Machine-learning estimates:

compound  space group  system  theory  remark  result
R-3m Sb(0001) on F-43m BN(100)  -  -  ML-r2SCAN+rVV10 with HSE06 band edges  this method failed a lab check  n-type barrier height 3.42 eV
wurtz-stannite Cu<sub>2</sub>HgSiS<sub>4</sub>(010) with an orthorhombic MgTi<sub>2</sub>O<sub>5</sub>(001) overlayer  -  -  ML-r2SCAN+rVV10  this method failed a lab check  interfacial work of separation 0.51 J/m^2
LaSc<sub>2</sub>AlN<sub>4</sub>  Cmcm  -  ML-HSE06 hybrid DFT  -  formation energy per atom -1.65 eV atom⁻¹
Sc3B3N  R-3m  (10-11) surface  ML-DFT (PBEsol)  -  surface energy γ 2.27 J/m^2